Properties predicted by machine learning for known or invented materials (not calculations)

With ML-DFT (PBEsol), we obtain for Li9O3(PO4) (space group P-4m2, no. 115) a formation energy of -2.10 eV/atom. With ML-r2SCAN+rVV10, we obtain for Ba2BrCl3 (space group Imm2, no. 44) a formation energy of -2.86 eV/atom. With ML-DFT (r2SCAN), we obtain for Na2Ca2Zr9Sn3Pd12Pt32 (space group Pbam) a formation energy of -0.84 eV/atom. With ML-r2SCANh, we obtain for AgCuHgSnTe4 (space group I-4) a formation energy of -0.22 eV/atom. Calculations on CsMo14Bi4 (space group P41212, no. 92) with ML-DFT (r2SCAN) yield a formation energy of 0.06 eV/atom. With ML-r2SCANh, we obtain for Tm2GeO4 (space group P-421c, no. 114) a formation energy of -3.16 eV/atom. With ML-DFT (r2SCAN), we obtain for LaPdGe (space group P-6m2) a formation energy of -1.01 eV/atom. Calculations on CuWSi2 (space group Pmn21, no. 31) with ML-DFT (r2SCAN) yield a formation energy of -0.11 eV/atom.